Surrogate-model predictions

| formula | space group | system | method | result |
|---|---|---|---|---|
| GaAs | - | complex of a substitutional C impurity at the As site and a substitutional Ge impurity at the Ga site | estimated HSE06 hybrid DFT | binding energy of the complex for (C_As-Ge_Ga)× formed from C_As′ + Ge_Ga• (isolated defects minus complex) 0.34 eV |
| ZrHfO₄ | Pc | complex of a substitutional Ta impurity at the Zr site and a substitutional W impurity at the Hf site, chemically ordered alloy | ML-estimated HSE06 hybrid DFT | binding energy of the complex for (Ta_Zr-W_Hf)• formed from Ta_Zr• + W_Hf× (isolated defects minus complex) 0.16 eV |
| ZnGaInO₄ | P2/m | complex of a substitutional As impurity at the Ga site and a substitutional S impurity at the O site, chemically ordered alloy | estimated HSE06 hybrid DFT | binding energy of the complex for (As_Ga-S_O)× formed from As_Ga× + S_O× (isolated defects minus complex) 0.34 eV |
| baddeleyite-type HfO₂ | - | complex of a Cu interstitial defect and a Cu interstitial defect | estimated HSE06 hybrid DFT | binding energy of the complex for (Cuᵢ-Cuᵢ)•••• formed from Cuᵢ•• + Cuᵢ•• (isolated defects minus complex) -0.65 eV |
| GaN | - | complex of a substitutional As impurity at the N site and a F interstitial defect | estimated HSE06 hybrid DFT | binding energy of the complex for (As_N-Fᵢ)′ formed from As_N× + Fᵢ′ (isolated defects minus complex) 0.16 eV |
| rutile SnO₂ | P4₂/mnm | complex of a substitutional Al impurity at the Sn site and a substitutional Ca impurity at the Sn site | ML-predicted HSE06 hybrid DFT | binding energy of the complex for (Al_Sn-Ca_Sn)′′ formed from Al_Sn′ + Ca_Sn′ (isolated defects minus complex) 0.26 eV |
| HfSiO4 | I41/amd | Si on Hf's site next to Sn on Si's site | estimated HSE06 hybrid DFT | binding energy of the complex for neutral pair from neutral constituents (isolated defects minus complex) 0.72 eV |
| cubic Y2O3 | Ia-3 | Li on Y's site next to interstitial Mn | ML-estimated HSE06 hybrid DFT | binding energy of the complex for (Li_Y-Mnᵢ)•• formed from Li_Y′ + Mnᵢ••• (isolated defects minus complex) 3.34 eV |